Estimated by a model fitted to DFT

crystal	method	remark	work of separation [J/m²]
TbMg (111)/Al (111)	ML-estimated r²SCAN+rVV10	-	2.09
Ir$_3$Si (110)/TaTe$_2$ (20-1)	ML-estimated r²SCAN+rVV10	-	1.82
Ag (110)/LaOF (101)	ML-estimated r²SCAN+rVV10	this method failed a lab check: work of separation	0.71
HgPo (110)/Ca$_4$P$_2$O (001)	ML-estimated r²SCAN+rVV10	this method failed a lab check: work of separation	0.99
Cu$_2$HgSiTe$_4$ (001)/MgRh$_2$O$_4$ (100)	ML-estimated r²SCAN+rVV10	-	1.47
Pnma NiSi(111) on Fm-3m TaC(100)	ML-estimated r²SCAN+rVV10	-	2.6
RuSi (100)/CeO$_2$ (111)	ML-estimated r²SCAN+rVV10	-	1.77
Im-3m Mo(111) on I41md NbP(103)	ML-estimated r²SCAN+rVV10	-	3.59
Ba$_3$V$_2$O$_8$ (01-12)/LaCuOSe (102)	ML-estimated r²SCAN+rVV10	-	0.88
Ag$_2$ZnSnS$_4$ (001)/InGaN$_2$ (010) [wurtzite (10-10)]	ML-estimated r²SCAN+rVV10	-	1.03
LuMg (110)/MgH$_2$ (100)	ML-estimated r²SCAN+rVV10	this method failed a lab check: work of separation	1.71
Cmcm ZrTe5(010) on R3m Sb2TeSe2(0001)	ML-estimated r²SCAN+rVV10	this method failed a lab check: work of separation	0.23
Be (10-11)/B$_6$P (01-12)	ML-estimated r²SCAN+rVV10	this method failed a lab check: work of separation	2.97
TaN (10-11) (P-62m)/Ba$_4$Sb$_2$O (001)	ML-estimated r²SCAN+rVV10	this method failed a lab check: work of separation	1.41
Mo (110) deposited on PdCoO$_2$ (01−11)	ML-estimated r²SCAN+rVV10	this method has passed no lab check, and failed one on pairs that react	3.75
Na(110) on TiC(110) (rock salt structure)	ML-estimated r²SCAN+rVV10	this method has passed no lab check, and failed one on pairs that react	1.48
Mo (110)/V$_3$Ge (110)	ML-estimated r²SCAN+rVV10	-	5.4
TiRe (110)/Yb (100)	ML-estimated r²SCAN+rVV10	-	2.62
Ag (100)/ZrS$_3$ (001)	ML-estimated r²SCAN+rVV10	this method failed a lab check: work of separation	0.69
P4/nmm LaCuOS(001) on F-43m YNiBi(100)	ML-estimated r²SCAN+rVV10	-	1.71
SnSe$_2$ (0001)/Ba$_3$MgNb$_2$O$_9$ (0001)	ML-estimated r²SCAN+rVV10	-	0.47
P4/nmm SrHCl(001) on P63/mmc WSe2(0001)	ML-estimated r²SCAN+rVV10	-	0.16
Be (0001) deposited on HfSiO$_4$ (100)	ML-estimated r²SCAN+rVV10	this method failed a lab check: a work of adhesion's change between two substrates	0.73
Pa (101)/RhTe (10-11)	ML-estimated r²SCAN+rVV10	-	4.38